# Properties predicted by machine learning for real and hypothetical materials

[ML-r²SCAN+rVV10] C32H30Cu2N6Te6 in P-1: energy separation to the next valence band of the same spin = 0.21 eV
[ML-r²SCAN+rVV10] orthorhombic Y3SbS2 in No. 71: reflectance at the dip minimum = 17 %